Estimates, from a fitted model

# ML-estimated elastic constant C11 [GPa]
CsH2Br3 is 14.9
Zr2FeRh is 207
Co0.84Zn0.16O is 265
EuGa5Co is 156
Re0.98Fe0.02 is 595
CeSn (Fm-3m) is 105
Hf2Ti4Al3Pd6 is 206
ZrGaRu2 is 334
Nb0.4Mo0.6 is 385
Zr(TeO4)2 (P213) is 185
Eu0.1Tb0.9 is 56
CeRu4In12 is 153
AlRu0.04Rh0.96 is 333
HoNi2B1.98Al0.02C (I4/mmm) is 290
Nb3Sb6.69Ta0.31 is 220
Eu0.5Ca0.5 is 21.9
Cs2Pb4W6O27 is 128
Nb6.03Co6.97 is 320
Cd2GeTe4 is 45.9
CoCrMn is 225
gold(I) oxide is 97
Cu0.96Pt0.04 is 183
vanadium antimonide (Fm-3m) is 146
Cs2AgLu0.25Bi0.75Br6 is 39.9